# Learned estimates of DFT results for possibly hypothetical materials

formula	theory	interfacial energy γ [J/m²]
Co$_{2}$Si/AlN(0001) interface	ML-r²SCAN	2.56
PdCoO$_{2}$/Si(110) interface	ML-r²SCAN	-5.12
TiAl$_{2}$/GaN(0001) interface	ML-r²SCAN	-0.64
CoGa/α-Ga$_{2}$O$_{3}$(0001) interface	ML-r²SCAN	1.17